Machine-learning estimates, not calculations

At the ML-predicted HSE06 level, N on the O sublattice with substitutional Zn on the Ga site as its nearest neighbour in InGaZnO4 [P2/m] (an ordered alloy) (remark: shallow levels aren't counted) shows a E_C − ε(+4/+3) of 2.18 eV.